# Machine-learning estimates

Calculations on CaLa3Sb2As6Pd16 (space group R-3m, no. 166) with ML-r2SCAN meta-GGA yield a formation energy of -0.76 eV/atom.

Calculations on HfV7C8 (space group Fm-3m, no. 225) with ML-r2SCAN meta-GGA yield a shear modulus of 216 GPa.

With ML-r2SCAN+U, we obtain for Rb2BeF4 (rubidium tetrafluoroberyllate) (space group I4/mmm, no. 139) (remark: without LO-TO splitting) a highest Γ-point phonon frequency of 730 cm^-1.

Calculations on La5Ti5O17 (space group Pnnm, no. 58) with ML-r2SCAN+U yield a formation energy of -3.63 eV/atom.

With ML-DFT (PBEsol), we obtain for ZnSn7Ga2 (space group I4/mmm) a bulk resistivity at room temperature of 21.1 μΩ-cm.

Calculations on the rutile RuO2(110)/trigonal CaMg2As2(0001) interface with ML-r2SCAN+rVV10 (remark: this method failed a lab check) yield an ideal work of separation (W_sep) of 1.73 J/m^2.

Calculations on BaAuGe (space group P6_3/mmc, no. 194) with ML-r2SCAN meta-GGA yield a formation energy of -0.72 eV/atom.

With ML-r2SCAN meta-GGA, we obtain for a (100) slab of MoO2 (molybdenum dioxide) (space group I-4m2, no. 119) a surface formation energy of 1.07 J/m^2.

With ML-r2SCAN meta-GGA, we obtain for the neutral Pd vacancy in Pd15InBi4 (space group P4/mmm, no. 123) (in the palladium-rich limit) an energy of formation of 0.37 eV.

With ML-r2SCAN meta-GGA, we obtain for AgHgPO4 (space group Fdd2, no. 43) a formation energy of -1.39 eV/atom.

Calculations on amorphous GaAsSe (atomic ratio Ga:As:Se = 4:37:59) with ML-r2SCAN+rVV10 (remark: a learned potential made the glass) yield a density of 4.46 g/cm3.

With an ML model of the study of adsorption in HSE06 (starting from r2SCAN's structures), we obtain for a (10-1) slab of K3Rb2Na3Ag4Sb4 (space group P1, no. 1) a CO adsorption energy (HSE06) of -0.23 eV.

With ML-r2SCAN+rVV10, we obtain for amorphous GeTeSe (atomic ratio Ge:Te:Se = 21:23:56) (remark: a learned potential made the glass) a formation energy per atom of -0.09 eV/atom.

With ML-r2SCAN with HSE06 band edges, we obtain for S incorporated on the O sublattice in BaTl2O2 (space group I4_1/amd, no. 141) (remark: further charges may be stable) a (0/+) CTL above the VBM of 0.26 eV.

With ML-r2SCAN+rVV10, we obtain for NaGaAs (space group C2/m, no. 12) an effective hole mass of 0.49 m0.

Calculations on the neutral O vacancy in Y2InO (space group P6_3/mmc, no. 194) (in the oxygen-rich limit) with ML-r2SCAN+rVV10 yield an energy of formation of 6.77 eV.

Calculations on Na2MgIrO4 (space group P2/m, no. 10) with ML-r2SCAN+U yield a CBM effective mass of 3.8 m0.

With ML-r2SCAN meta-GGA, we obtain for Ag2SiF6 (space group Fm-3m) (remark: without LO-TO splitting) a highest Γ-point phonon frequency of 735 cm^-1.

Calculations on Ba3LuRu2O9 (space group P63/mmc) with ML-r2SCAN meta-GGA yield a CBM effective mass of 7.8 m0.

Calculations on tetragonal LaOF(101) deposited on cubic GaAs(100), coincidence cell 2 with ML-r2SCAN+rVV10 with HSE06 band edges yield an E_v(LaOF) - E_v(GaAs) of -3.35 eV.

With ML-HSE06 hybrid DFT, we obtain for Li2SrNbF8 (space group I-4, no. 82) an ε_∞ of 2.15.

Calculations on the orthorhombic ZrPtGe(100)/tetragonal Cu2CdGeSe4(103) interface with ML-r2SCAN+rVV10 (remark: this method failed a lab check) yield an ideal work of separation (W_sep) of 2.65 J/m^2.

Calculations on amorphous Ge–Al–O (26.4 at.% Ge, 8.3 at.% Al and 65.3 at.% O) with ML-r2SCAN+rVV10 (remark: a learned potential made the glass) yield a density of 3.62 g/cm3.

With ML-r2SCAN meta-GGA, we obtain for Y5Zn2CuNi2 (space group P-3m1, no. 164) an estimated E_g of 0.00 eV.

With ML-r2SCAN meta-GGA, we obtain for a (001) slab of Ba2Sb2S5 (space group P2_12_12_1, no. 19) a surface formation energy of 0.33 J/m^2.

Calculations on a (101) slab of InC2 (space group P2_1/m, no. 11) with ML-r2SCAN meta-GGA yield a work function of 3.98 eV.

With ML-r2SCAN+rVV10, we obtain for the fcc Pt(111)/tetragonal Ba2OTe(001) interface (remark: this method failed a lab check) an ideal work of separation (W_sep) of 1.32 J/m^2.

With ML-r2SCAN meta-GGA, we obtain for the RuY/a-ZrO2 interface, interfacial oxygen 4.5 nm⁻² (remark: a learned potential made the glass; this method failed a lab check) an EWF of 3.51 eV.

With ML-r2SCAN meta-GGA, we obtain for the Mo host with Tl solute at T = 800 K a free energy of grain boundary segregation of -1.33 eV.

Calculations on the a-Dy2O3/WSe2 monolayer heterojunction with ML-r2SCAN with hybrid band edges (remark: a learned potential made the glass; this method failed a lab check; 4f levels left out) yield a conduction band discontinuity (Dy2O3 relative to WSe2) of 2.51 eV.

With ML-r2SCAN+rVV10, we obtain for MoS2 monolayer contacted by TiN(100) an unrelaxed work of adhesion of 0.78 J/m^2.

With ML-r2SCAN meta-GGA, we obtain for the (010) surface of Cs2InBTe5 (space group Cc) a surface formation energy of 0.13 J/m^2.